These calculated values have been blurred a little, so none is exact.

Approximate DFT-r2SCAN predicts the transition level above valence band (0/-1) for Mg on Hf's site next to W on Hf's site in HfZrO4 (Pc, an ordered alloy) to be 2.8 eV.
If you need the segregation energy (from the interior of In0.5Ga0.5P) for As- or P-site C at the In₀.₅Ga₀.₅P-on-GaAs(001) interface (1.56×10¹⁴ cm⁻²), approximate DFT-HSE06 gives about -0.28 eV.
Within the approximate PBE0 approximation, the transition level above valence band (+2/+1) for the Al_Mg–N_O pair in MgO takes the value 0.7 eV.
In the approximate DFT-HSE06 description of the La_Hf–Liᵢ pair in monoclinic HfO₂ (P2₁/c), the binding energy (positive if they attract) (Fermi level at mid-gap) is about 0.15 eV.
For reference, the approximate DFT-r2SCAN transition level above valence band (-1/-2) for the Be_Ga–Mg_Ga pair in GaN is 0.6 eV.
The table lists the approximate DFT-r2SCAN solute-vacancy binding energy (positive if they attract) for the Mg–vacancy pair moving on the Ir sublattice in Ir as -0.1 eV.
Within approximate r²SCAN+rVV10 with HSE06 band edges, the valence offset (film less substrate) for the Bi₂SiO₅(100)/GdTaO₄(001) interface (remark: 4f levels left out) comes to about 0.2 eV.
In this work, the valence offset (film less substrate) for the AlP(110)/Ca₃SnO(110) interface at the approximate r²SCAN+rVV10 with HSE06 band edges level is about -2.63 eV.
Within approximate DFT-HSE06, the segregation energy (from the interior of AlAs) for interstitial H at the AlAs/GaAs(001) interface (1.56×10¹⁴ cm⁻²) (remark: a nearly equal site gives another shift) comes to about 0.10 eV.
Note on crystalline NbAlN₂/a-HfO₂, with 7 interfacial O atoms per nm² (remark: a learned potential made the glass): unrelaxed work of separation with approximate DFT-r2SCAN is 4.9 J/m².
Approximate DFT-HSE06 | N on O's site next to S on O's site in monoclinic HfO2 (P21/c) (remark: a level of N_O–S_O may be missing) | binding energy (positive if they attract) (between neutral defects) | about 0.01 eV
The approximate DFT-r2SCAN functional places the segregation energy at the deepest site for Mn in an hcp Co matrix (T = 850 K) at -0.5 eV.
Turning to the vanadium–vacancy pair moving on the Ag sublattice in Ag, the approximate DFT-r2SCAN migration barrier (in all three dimensions) amounts to 0.76 eV.
Within the approximate DFT-HSE06 approximation, the binding energy (positive if they attract) (between neutral defects) for the C_O–Y_Hf pair in monoclinic HfO₂ takes the value 3.1 eV.
